# Values estimated by a neural network for materials that may not exist

GaTi2Ta3Zr2O17 (I-4), Zr hopping between interstitial positions, ion charge: 1, path: the easiest by ML-HSE06 on a learned potential's paths => migration barrier 2.4 eV
Mn5NiRh4 (Fm-3m), (110) surface by ML-r2SCAN => energy of hydrogen adsorption with the regularized-restored SCAN (r²SCAN) functional -0.7 eV
Na10H18N2O8Zn (P21/c) by ML-r2SCAN+rVV10 => G 15 GPa
calcium tin sulfide (CaSn2S3) (P2_1/m), neutral V_Ca defect, Ca-rich conditions by ML-r2SCAN => defect formation enthalpy ΔHf 5.1 eV
TlCa2LiO3F4 (P1) by ML-r2SCAN+rVV10 => G 30 GPa
Ir impurity in Ti at T = 750 K by ML-r2SCAN => ΔG_seg (bulk → GB) -0.5 eV
ordered K0.5Rb0.5MoPO6 (Cm) by ML-r2SCAN => electronic contribution to the dielectric constant from r2SCAN 3.1
palladium, dilute Sb impurity by ML-r2SCAN => enthalpy of solution from the pure element -1.7 eV
monolayer HfS2 on Ta2Se by ML-r2SCAN+rVV10 => unrelaxed work of separation W_sep 0.4 J/m^2
La4CuO7 (C2/m) by ML-HSE06 => predicted energy band gap 2.9 eV
rubidium thallium yttrium fluoride (Rb2TlYF6) (P2_1/c), at 300 kelvin by ML-r2SCAN => lattice thermal conductivity κl in the absence of isotopic disorder 0.6 W m-1 K-1
Eu-Cd-Al compound EuCdAl3 (I-4m2), (110) slab by ML-r2SCAN => γ_surf 1.0 J/m^2
germanium(IV) sulfide (P-3m1) by an ML model of an optimally tuned hybrid => predicted energy band gap 1.7 eV
TbSi2SeO4F (Pmmn), F_i defect by ML-HSE06 (remark: further charges may be stable; 4f levels left out) => (0/-) CTL above the VBM 1.1 eV
Ni2As2O5 (P-3m1) by ML-r2SCAN+rVV10 => electron effective mass 1.8 m₀
Sr impurity in Cu at T = 450 K by ML-r2SCAN => ΔG_seg (bulk → GB) -2.0 eV
interface of Si1−xGex (x = 0.90625) with GaAs, (001) orientation, at the in-plane lattice constant of GaAs by ML-HSE06 + spin-orbit coupling (remark: this method failed a lab check) => CBM of the second layer relative to the first layer 0.0 eV
monolayer MoSSe (Se side down) on HfN(100) by ML-r2SCAN+rVV10 => unrelaxed work of separation W_sep 1.2 J/m^2
silver tungsten oxide (Ag8W8O27) (P-4m2), neutral V_O defect, O-rich conditions by ML-r2SCAN => defect formation enthalpy ΔHf 3.0 eV
RhAs on 3C-SiC(001) by ML-r2SCAN => interfacial energy 1.0 J/m^2
Lu4Co4Ni3FeSc4O20 (P1) by ML-r2SCAN+U => bulk elastic modulus 172 GPa
crystalline AlCr on amorphous HfSiO4 by ML-r2SCAN (remark: a learned potential made the glass) => unrelaxed work of separation 1.5 J/m^2
barium zirconium oxide (Ba2ZrO4) (Imma) by ML-r2SCAN => electronic contribution to the dielectric constant from r2SCAN 4.0
K4P3Si3O12Br (P-43n) by ML-r2SCAN => bulk elastic modulus 44 GPa